Estimated by a model fitted to DFT

According to ML-predicted r²SCAN+rVV10, NiAl(110) on Sr-ended SrHfO3(101) (orthorhombic perovskite structure) (remark: this method failed a lab check: a work of adhesion's change between two substrates) has a separation work of 1.31 J/m^2.

At the ML-predicted r²SCAN+rVV10 level, Fm-3m LaH2(110) on I-42d ZnSnP2(110) (remark: this method failed a lab check: work of separation) shows an ideal work of separation (W_sep) of 2.06 J/m^2.

According to ML-predicted r²SCAN+rVV10, yttrium monosilicide (001) (Cmcm) on a zirconium(10-10) (P6₃/mmc) substrate has an ideal work of separation (W_sep) of 2.88 J/m^2.

At the ML-predicted r²SCAN+rVV10 level, calcium chloride (010) (Pnnm) on a silica(100) (P4₁2₁2) substrate shows an ideal work of separation (W_sep) of 1.57 J/m^2.

According to ML-predicted r²SCAN+rVV10, Fm-3m CrN(100) on F-43m CdS(110) has an ideal work of separation (W_sep) of 0.66 J/m^2.

At the ML-predicted r²SCAN+rVV10 level, scandium monosulfide (100) (Fm-3m) on a zinc diarsenide (100) (P2₁/c) substrate (remark: this method failed a lab check: work of separation) shows an ideal work of separation (W_sep) of 0.46 J/m^2.

According to ML-predicted r²SCAN+rVV10, tungsten monoboride (112) (I4₁/amd) on a TbMg(100) (Pm-3m) substrate has an ideal work of separation (W_sep) of 3.46 J/m^2.

According to ML-predicted r²SCAN+rVV10, yttrium fluoride (010) (Pnma) on a zinc germanium phosphide (110) (I-42d) substrate has an ideal work of separation (W_sep) of 0.28 J/m^2.

According to ML-predicted r²SCAN+rVV10, copper diselenide (101) (Pnnm) on a zirconium silicate (110) (I4₁/amd) substrate (remark: this method failed a lab check: work of separation) has an ideal work of separation (W_sep) of 0.3 J/m^2.

According to ML-predicted r²SCAN+rVV10, VRh₃(100) (Pm-3m) on a nickel(100) (Fm-3m) substrate has an ideal work of separation (W_sep) of 5.16 J/m^2.

At the ML-predicted r²SCAN+rVV10 level, P6/mmm YB2(11-20) on Fd-3m LaRh2(100) shows an ideal work of separation (W_sep) of 3.15 J/m^2.

At the ML-predicted r²SCAN+rVV10 level, cesium lead bromide (110) (Pm-3m) on a gallium antimonide (110) (F-43m) substrate shows an ideal work of separation (W_sep) of 0.35 J/m^2.

At the ML-predicted r²SCAN+rVV10 level, P63/mmc AlTi4N3(0001) on R-3c TeO3(01-12) (remark: this method failed a lab check: work of separation) shows an ideal work of separation (W_sep) of 10.31 J/m^2.

According to ML-predicted r²SCAN+rVV10, Fm-3m Al(110) on P63/mmc Co(10-11) has an ideal work of separation (W_sep) of 3.64 J/m^2.

At the ML-predicted r²SCAN+rVV10 level, tantalum disulfide (0001) (P6₃/mmc) on a Cu₂SnTe₃(101) (Imm2) substrate shows an ideal work of separation (W_sep) of 0.68 J/m^2.

According to ML-predicted r²SCAN+rVV10, P63/mmc PtSb(10-10) on P4/nmm SrTiN2(001) (remark: this method failed a lab check: work of separation) has an ideal work of separation (W_sep) of 0.69 J/m^2.

According to ML-predicted r²SCAN+rVV10, niobium(110) (Im-3m) on a lead telluride (111) (Fm-3m) substrate (remark: this method failed a lab check: work of separation) has an ideal work of separation (W_sep) of 1.99 J/m^2.

At the ML-predicted r²SCAN+rVV10 level, P-3m1 Ni2In3(10-10) on P3112 V6C5(0001) shows an ideal work of separation (W_sep) of 3.43 J/m^2.

According to ML-predicted r²SCAN+rVV10, CuAu(110) (P4/mmm) on a Ca₄As₂O(001) (I4/mmm) substrate (remark: this method failed a lab check: work of separation) has an ideal work of separation (W_sep) of 1.34 J/m^2.

At the ML-predicted r²SCAN+rVV10 level, Fd-3m Bi2Ru2O7(100) on Fm-3m MnS(100) (remark: this method failed a lab check: work of separation) shows an ideal work of separation (W_sep) of 1.2 J/m^2.

At the ML-predicted r²SCAN+rVV10 level, Fm-3m NbC(100) on Fm-3m Ni(100) shows an ideal work of separation (W_sep) of 3.18 J/m^2.

According to ML-predicted r²SCAN+rVV10, Im-3m V(110) on Pnma Sr3SiO(100) (remark: this method failed a lab check: work of separation) has an ideal work of separation (W_sep) of 1.51 J/m^2.

According to ML-predicted r²SCAN+rVV10, zirconium monotelluride (10-10) (P-6m2) on a calcium dialuminate (110) (C2/c) substrate (remark: this method failed a lab check: work of separation) has an ideal work of separation (W_sep) of 0.55 J/m^2.

At the ML-predicted r²SCAN+rVV10 level, titanium trialuminide (101) (I4/mmm) on a TiGa₃(001) (I4/mmm) substrate shows an ideal work of separation (W_sep) of 3.01 J/m^2.

According to ML-predicted r²SCAN+rVV10, Pm-3m TbHg(100) on Fm-3m ZrO2(110) (remark: this method failed a lab check: work of separation) has an ideal work of separation (W_sep) of 2.12 J/m^2.

According to ML-predicted r²SCAN+rVV10, LaCu₂(0001) (P6/mmm) on a rubidium selenide (111) (Fm-3m) substrate (remark: this method failed a lab check: work of separation) has an ideal work of separation (W_sep) of 0.45 J/m^2.

At the ML-predicted r²SCAN+rVV10 level, silver(100) (Fm-3m) on a Rb₂HgO₂(001) (I4/mmm) substrate (remark: this method failed a lab check: work of separation) shows an ideal work of separation (W_sep) of 0.33 J/m^2.

At the ML-predicted r²SCAN+rVV10 level, CaAg(010) (Cmcm) on a LuIr₂(111) (Fd-3m) substrate shows an ideal work of separation (W_sep) of 2.86 J/m^2.

According to ML-predicted r²SCAN+rVV10, Ta₂Se₃(10-1) (P2₁/m) on a magnesium phosphide (110) (Ia-3) substrate (remark: this method failed a lab check: work of separation) has an ideal work of separation (W_sep) of 0.46 J/m^2.

According to ML-predicted r²SCAN+rVV10, gold(100) (Fm-3m) on a cadmium(0001) (P6₃/mmc) substrate has an ideal work of separation (W_sep) of 2 J/m^2.

At the ML-predicted r²SCAN+rVV10 level, Pmmn Cu3Ge(001) on Im-3m V(110) shows an ideal work of separation (W_sep) of 3.81 J/m^2.

According to ML-predicted r²SCAN+rVV10, NbGa₃(101) (I4/mmm) on a SrTl(111) (Pm-3m) substrate has an ideal work of separation (W_sep) of 1.99 J/m^2.